Output of a DFT surrogate for possibly hypothetical materials (not first-principles results).

ML-r2SCAN predicts that SrSb10O10S6 (space group C2/c) has an estimated rate of change of the minimum vertical gap with the natural logarithm of volume of 0.61 eV.
ML-r2SCAN predicts that monoclinic Y6Ni6P16Se (space group #8) has a cohesive energy E_c of 4.79 eV per atom.